ML estimates for known or invented materials.

ML-r²SCAN+rVV10 run on P21/m Ta2Se3(10-1) on F-43m ZnTe(110) (remark: this method failed a lab check) finished: work of interfacial separation = 0.24 J/m2
ML-r2SCAN meta-GGA run on beta-Ca, isolated Al solute atom finished: heat of solution ΔH_sol from the pure element = 0.03 eV
ML-r2SCAN meta-GGA run on Ni3Sb2S8 (space group Imm2), (101) surface finished: surface energy γ = 0.29 J/m2
ML-r2SCAN meta-GGA run on Ag3AuHf8 (space group C222) finished: estimated energy band gap = 0.00 eV
ML-r²SCAN with HSE06 band edges run on Ca5N6Si2 (space group C2/m), Zr substituting for Si (Zr_Si) (remark: further charges may be stable) finished: (0/−) acceptor level above the valence band = 3.35 eV
ML-r2SCAN meta-GGA run on CdS(10-10)/ScCu interface finished: interfacial energy = -1.88 J/m2
ML-r²SCAN+rVV10 with HSE06 band edges run on monolayer MoTe2 on Rh(100) (remark: this method failed a lab check) finished: n-type Schottky barrier height = 0.79 eV
ML-r2SCAN meta-GGA run on Co2Se3 (space group R-3c) finished: shear modulus G = 66 GPa
ML-r²SCAN+rVV10 run on melt-quenched amorphous Pb16.1Hf14.5Al9.7O59.7 (remark: a learned potential made the glass) finished: modulus of elasticity = 69 GPa
ML-r2SCAN meta-GGA run on CoCu16O32Y7 (space group P1) finished: r2SCAN-calculated ε_inf = 8.7
an ML model of a dielectric-dependent hybrid with spin–orbit coupling run on BaZr0.5Sn0.5O3/BaSnO3 on BiInO3(001) (remark: this method failed a lab check) finished: conduction band lineup (BaSnO3 measured from BaZr0.5Sn0.5O3) = -3.55 eV
ML-r2SCAN meta-GGA run on Na6Ca4(O2)(SO4)6 (space group P3) (remark: without LO-TO splitting) finished: maximum zone-center phonon frequency (no LO-TO splitting) = 1246 1/cm
ML-r2SCAN meta-GGA run on O10P2Sn2Zn (space group Fdd2) finished: electronic dielectric constant = 3.12
ML-r²SCAN+rVV10 run on Ru(0001) in contact with NbB(010) (remark: this method failed a lab check) finished: work of separation (WoS) = 5.09 J/m2
ML-r²SCAN+rVV10 run on Na2CdGeSe2S2 (space group P-1) finished: shear modulus G = 10.6 GPa
ML-r2SCAN meta-GGA run on V3Ge on 6H-SiC(000-1) finished: interfacial energy = 1.87 J/m2
ML-r²SCAN with HSE06 band edges run on BaLa2O4 (space group Cmcm), N substituting for O (N_O), under the most favorable growth conditions for the defect (remark: further charges may be stable) finished: formation energy (E_F = E_g/2) = 1.41 eV
ML-r2SCAN meta-GGA run on Tc electrode on amorphous HfO2 (remark: a learned potential made the glass; this method failed a lab check) finished: EWF = 4.08 eV
ML-r²SCAN, from the Fermi surface run on Ba5S4Sb (space group Pmc21) finished: average plasma frequency = 1.08 eV
ML-r²SCAN+rVV10 run on hexagonal TaS2(0001)/cubic K3OI(100) junction (remark: this method failed a lab check) finished: work of interfacial separation = 1.01 J/m2
ML-r²SCAN+rVV10 run on CuPd(110) in contact with TiSi(210) (remark: this method failed a lab check) finished: work of separation (WoS) = 3.58 J/m2
ML-r²SCAN+U+rVV10 run on Cl6KW (space group C2/c) finished: average electron effective mass = 3.9 m_e
ML-r²SCAN+rVV10 run on amorphous Zr70Hf30 oxynitride with 11% N (remark: a learned potential made the glass) finished: modulus of elasticity = 146 GPa
ML-DFT (PBEsol) run on RhIn5 (space group P4/n) finished: intrinsic resistivity at 300 K = 28.2 μΩ cm